orthorhombic Sn<sub>2</sub>Au<sub>2</sub>Ag (Immm, #71)
functional: ML-r2SCAN
formation energy: -0.01 eV per atom

I-42d CuInTe2(110) on Fm-3m LiBr(110), fit 2
functional: ML-r2SCAN+rVV10 with HSE06 band edges
valence offset (film less substrate): 2.70 eV

melt-quenched amorphous Sc<sub>2</sub>O<sub>3</sub>/Ta<sub>2</sub>O<sub>5</sub>-doped TiO<sub>2</sub> (14.9 mol% Sc<sub>2</sub>O<sub>3</sub> and 9.3 mol% Ta<sub>2</sub>O<sub>5</sub>)
functional: ML-r2SCAN with HSE06's shift
remark: a learned potential made the glass; this method failed a lab check
estimated Tauc gap: 4.19 eV

trigonal Hf<sub>2</sub>SrLiGe<sub>2</sub> (P-3m1, #164), (01-12) surface plane
functional: ML-r2SCAN
adsorption energy of S by r2SCAN: -3.48 eV

amorphous Fe57Ge19Si17Ag7 oxide
functional: ML-r2SCAN+rVV10
remark: a learned potential made the glass
density: 4.48 g/cm³

PtY/a-HfSiO<sub>4</sub> interface
functional: ML-r2SCAN
remark: a learned potential made the glass
unrelaxed work of separation: 1.91 J/m²

tetragonal Pt<sub>7</sub>Co (I4/mcm, #140)
functional: ML-r2SCAN
estimated band gap: 0.00 eV

Ca<sub>5</sub>Ag<sub>3</sub> on top of Ge (001)
functional: ML-r2SCAN with HSE06 band edges
remark: this method failed a lab check
electron barrier: 0.27 eV

two-layer VPSe<sub>4</sub> slab
functional: ML-r2SCAN+rVV10
remark: this method failed a lab check
work of separation: 0.268 J/m²

CoAuAs2 (P-3m1)
functional: ML-PBEsol
shear modulus: 37.8 GPa

melt-quenched amorphous As<sub>85</sub>Ga<sub>12</sub>Ge<sub>3</sub>
functional: ML-r2SCAN+rVV10
remark: a learned potential made the glass
density: 4.89 g/cm³

Ti<sub>2</sub>InN (0001)/SrGa<sub>2</sub>Te<sub>4</sub> (010)
functional: ML-r2SCAN+rVV10 with HSE06 band edges
remark: this method failed a lab check
electron barrier: -0.21 eV